Estimated by a model fitted to DFT

{"formula": "R3m NiS(11-20) on Fddd TiSi2(111)", "xc": "ML-r²SCAN+rVV10", "work of separation [J/m²]": 2}